monolayer WSSe (Se side down) on a Rh(100) electrode
functional: ML-r2SCAN+rVV10
unrelaxed interfacial cleavage energy: 1.38 J m-2

interface between V(110) and YOF(0001) (rhombohedral oxyfluoride structure)
functional: ML-r2SCAN+rVV10
remark: this method failed a lab check
work of interfacial separation per unit area: 0.69 J m-2

amorphous silicon-boron-nitrogen-hydrogen (31 at.% Si, 41 at.% B, 15 at.% N and 13 at.% H, 2.162 g/cm3)
functional: ML-r2SCAN+rVV10
remark: a learned potential made the glass
elastic modulus: 133 GPa

cubic GaAs(110) on trigonal Ge2As2Te5(0001)
functional: ML-r2SCAN+rVV10 with HSE06 band edges
valence band offset of the film with respect to the substrate: -0.17 eV

iridium in Fm-3m, isolated Fe solute atom
functional: ML-DFT-r2SCAN
solution enthalpy referenced to the pure solute element: -0.38 eV

SnAgTeO6 in C2/c
functional: ML-DFT-HSE06
predicted band gap: 1.91 eV

LiCs2PO4 in P1
functional: ML-DFT-PBEsol
E_f: -2.29 eV atom⁻¹

C4H12N6O4S2 in C2/c
functional: ML-DD-r2SCANH with spin-orbit coupling
predicted band gap: 6.04 eV